Predictions of a model fitted to DFT for known or invented materials (not calculations)

With ML-r2SCAN+rVV10, we obtain for a-Si$_{16}$Al$_{15.6}$Y$_{7.4}$O$_{50}$N$_{11}$ (remark: a learned potential made the glass) a Young's modulus of 123 GPa.

With ML-r2SCAN+rVV10 with HSE06 band edges, we obtain for orthorhombic MoO$_3$(100)/apatite Ca$_5$P$_3$O$_{12}$F(11$\bar{2}$0) a valence-band edge of MoO$_3$ above that of Ca$_5$P$_3$O$_{12}$F of -1.67 eV.

Calculations on the Ge$_2$PtSe$_6$ homobilayer with ML-r2SCAN+rVV10 (remark: this method failed a lab check) yield a work of separation of 0.296 J m-2.

Calculations on Rb$_3$(SeO$_4$)F (space group I4/mcm) with ML-r²SCAN yield an estimated E$_g$ of 4.80 eV.

Calculations on a Mg antisite on the Se site in MgMoSeO$_6$ (space group P2$_1$2$_1$2) (in the growth regime where the defect forms most readily) with ML-r2SCAN+rVV10 with HSE06 band edges (remark: further charges may be stable) yield a midgap formation energy of 3.10 eV.

Calculations on tin in tantalum at 600 K with ML-r²SCAN yield a Gibbs energy of GB segregation of -0.44 eV.

With ML-r2SCAN+rVV10, we obtain for TiZnInAg(11$\bar{2}$6) (space group R$\bar{3}$m) a γ$_{surf}$ of 1.35 J m-2.

Calculations on Ra$_2$ZnUO$_6$ (space group P2$_1$/c) with ML-r2SCAN+U yield an E$_{form}$ of -2.99 eV atom⁻¹.

With ML-r2SCAN and r2SCAN+rVV10, we obtain for CuBiAsPS$_6$ (space group P$\bar{1}$) a static dielectric constant κ of 16.9.

With ML-r²SCAN, we obtain for MnYSn$_2$Sb$_2$ (space group P6$_3$/mmc) an E$_{form}$ of -0.38 eV atom⁻¹.

Calculations on Pt(111) in contact with Si$_2$N$_2$O(010) with ML-r2SCAN+rVV10 with HSE06 band edges yield a Φ$_{Bn}$ of 4.69 eV.

Calculations on the interface of AlSb with Al$_{0.6875}$Ga$_{0.3125}$As$_{0.625}$Sb$_{0.375}$ on GaAs$_{0.25}$Sb$_{0.75}$(001) with ML-HSE06 + spin-orbit coupling (remark: this method failed a lab check) yield a conduction-band edge of Al$_{0.6875}$Ga$_{0.3125}$As$_{0.625}$Sb$_{0.375}$ above that of AlSb of -0.12 eV.

Calculations on Mg$_2$Sn$_2$AsP$_3$ (space group C2) with ML-r2SCANh yield a static dielectric constant κ of 10.5.

Calculations on Ca$_6$Sn$_2$O$_7$F$_2$ (space group P$\bar{3}$) with ML-r²SCAN yield a modulus of rigidity of 29.5 GPa.

Calculations on RbIr2Po(CO3)Cl (space group R3m) with ML-HSEsol yield an E$_{form}$ of -0.97 eV atom⁻¹.

Calculations on Pt$_2$TiS$_6$ (space group C2/m) with ML-r²SCAN yield an incompressibility of 34.0 GPa.